Rough figures, taken from calculations and perturbed at random

Within approximate HSE06, a F_O substitution paired with a Mg_Al substitution in theta-Al2O3 is found to have an energy gain upon F_O(-1) + Mg_Al(-1) → F_O–Mg_Al(-2) of 0.59 eV.

The nearest-neighbour pair of As substituting for N and one As atom in place of a host N atom in wurtzite GaN was studied in approximate HSE06, where its transition level above valence band (+1/0) equals 0.92 eV.

Within approximate HSE06, a complex of a H atom at an interstitial site and a H interstitial in ferroelectric orthorhombic HfO2 is found to have a binding energy at E_F = the conduction band's bottom of 0.44 eV.

Within approximate HSE06, the 1NN complex of a vacancy on the B sublattice with one Be atom in place of a host B atom in hexagonal BN (remark: Be_B–v_B can rearrange into a lower defect) is found to have a transition level for -1/-2 relative to the VBM of 3.83 eV.

Within approximate HSE06, Al on Si's site next to Ga on Si's site in quartz (SiO2) (space group P3221) is found to have an energy lowering upon pairing, Al_Si(-1) + Ga_Si(-1) → Al_Si–Ga_Si(-2) of -1.19 eV.

The Ga_Zr-Hf_Zr complex in monoclinic ZrO2 (space group P21/c) was studied in approximate HSE06, where its binding energy with pair and constituents neutral equals -0.01 eV.

Vacancy-assisted Bi on Si sites (with V_Si) carrying total charge +1 in SiC (4H, unpaired electrons: 2) was studied in approximate r2SCAN, where its migration barrier (within the (0 0 1) plane) equals 6.26 eV.

Within approximate HSE06, the S_N-S_N complex in wurtzite AlN (remark: at or just beyond a band edge in HSE06) is found to have a ε(-1/-2) measured down from the conduction band edge of -0.17 eV.